ML-DD-r2SCANH with spin-orbit coupling predicts that Zn2Sc2O5 (#160) has a smallest vertical gap relative to the band gap E_g, both from DD-r2SCANH of 0.001 eV.
ML-DD-r2SCANH with spin-orbit coupling gives SrCaGeS2O2 (P21) a smallest vertical gap relative to the band gap E_g, both from DD-r2SCANH of 0.040 eV.
ML-DD-r2SCANH with spin-orbit coupling gives AgCd2InSe4 (I-42m) a smallest vertical gap relative to the band gap E_g, both from DD-r2SCANH of 0.000 eV.
ML-DD-r2SCANH gives NaAlB13C (#46) a smallest vertical gap relative to the band gap E_g, both from DD-r2SCANH of 0.131 eV.
ML-DD-r2SCANH with spin-orbit coupling predicts that AgZn2GaTe4 (#82) has a smallest vertical gap relative to the band gap E_g, both from DD-r2SCANH of 0.000 eV.
ML-DD-r2SCANH with spin-orbit coupling gives B6As (#56) a smallest vertical gap relative to the band gap E_g, both from DD-r2SCANH of 0.071 eV.
ML-DD-r2SCANH with spin-orbit coupling predicts that Ta2V2SeO12 (#150) has a smallest vertical gap relative to the band gap E_g, both from DD-r2SCANH of 0.034 eV.
ML-DD-r2SCANH with spin-orbit coupling predicts that Mg2TaN3 (#12) has a smallest vertical gap relative to the band gap E_g, both from DD-r2SCANH of 0.423 eV.
ML-DD-r2SCANH with spin-orbit coupling gives SiSb2O7 (P21) a smallest vertical gap relative to the band gap E_g, both from DD-r2SCANH of 0.020 eV.
ML-DD-r2SCANH with spin-orbit coupling predicts that YVO4 (#30) has a smallest vertical gap relative to the band gap E_g, both from DD-r2SCANH of 0.043 eV.
ML-DD-r2SCANH with spin-orbit coupling gives CuZn(NH2)2F2 (#4) a smallest vertical gap relative to the band gap E_g, both from DD-r2SCANH of 0.044 eV.
ML-DD-r2SCANH with spin-orbit coupling gives LaIn3S6 (#5) a smallest vertical gap relative to the band gap E_g, both from DD-r2SCANH of 0.121 eV.
ML-DD-r2SCANH with spin-orbit coupling predicts that NaCuS (#19) has a smallest vertical gap relative to the band gap E_g, both from DD-r2SCANH of 0.016 eV.
ML-DD-r2SCANH with spin-orbit coupling predicts that NaLiZnSe2 (#156) has a smallest vertical gap relative to the band gap E_g, both from DD-r2SCANH of 0.000 eV.
ML-DD-r2SCANH with spin-orbit coupling gives SrSnAs2 (#122) a smallest vertical gap relative to the band gap E_g, both from DD-r2SCANH of 0.003 eV.
ML-DD-r2SCANH with spin-orbit coupling predicts that AlGa6As3S6 (P1) has a smallest vertical gap relative to the band gap E_g, both from DD-r2SCANH of 0.006 eV.
ML-DD-r2SCANH with spin-orbit coupling predicts that Ag3Y(AsO4)2 (#12) has a smallest vertical gap relative to the band gap E_g, both from DD-r2SCANH of 0.193 eV.
ML-DD-r2SCANH with spin-orbit coupling gives Sr3Tm2S6 (#139) (remark: 4f levels left out) a smallest vertical gap relative to the band gap E_g, both from DD-r2SCANH of 0.148 eV.
ML-DD-r2SCANH with spin-orbit coupling predicts that BaInPS (#160) has a smallest vertical gap relative to the band gap E_g, both from DD-r2SCANH of 0.009 eV.
ML-DD-r2SCANH with spin-orbit coupling predicts that BeTlAlTe4 (#82) has a smallest vertical gap relative to the band gap E_g, both from DD-r2SCANH of 0.301 eV.
ML-DD-r2SCANH predicts that Ge3B2N6 (I-43m) has a smallest vertical gap relative to the band gap E_g, both from DD-r2SCANH of 0.015 eV.
ML-DD-r2SCANH with spin-orbit coupling gives BaAgInSe3 (#63) a smallest vertical gap relative to the band gap E_g, both from DD-r2SCANH of 0.019 eV.
ML-DD-r2SCANH with spin-orbit coupling predicts that BaLu4Si3O13 (P21/m) has a smallest vertical gap relative to the band gap E_g, both from DD-r2SCANH of 0.020 eV.
ML-DD-r2SCANH with spin-orbit coupling predicts that Ca7Zn5O12 (#123) has a smallest vertical gap relative to the band gap E_g, both from DD-r2SCANH of 0.344 eV.
ML-DD-r2SCANH with spin-orbit coupling predicts that SrAgZrTaO6 (R3) has a smallest vertical gap relative to the band gap E_g, both from DD-r2SCANH of 0.018 eV.
ML-DD-r2SCANH with spin-orbit coupling gives SrGaAlGeN4 (#43) a smallest vertical gap relative to the band gap E_g, both from DD-r2SCANH of 0.003 eV.
ML-DD-r2SCANH with spin-orbit coupling gives TaVO5 (#62) a smallest vertical gap relative to the band gap E_g, both from DD-r2SCANH of 0.007 eV.
ML-DD-r2SCANH gives CdH2 (Pbcn) a smallest vertical gap relative to the band gap E_g, both from DD-r2SCANH of 0.221 eV.
ML-DD-r2SCANH predicts that Li3Mg2Be2In3S10 (#4) has a smallest vertical gap relative to the band gap E_g, both from DD-r2SCANH of 0.000 eV.
ML-DD-r2SCANH with spin-orbit coupling gives Sr2ZrCd4SeO10 (#5) a smallest vertical gap relative to the band gap E_g, both from DD-r2SCANH of 0.199 eV.
ML-DD-r2SCANH predicts that Li3Mg2Be2Al3Te10 (#4) has a smallest vertical gap relative to the band gap E_g, both from DD-r2SCANH of 0.050 eV.
ML-DD-r2SCANH with spin-orbit coupling predicts that ordered Sr0.5Ca0.5S (#123) has a smallest vertical gap relative to the band gap E_g, both from DD-r2SCANH of 0.019 eV.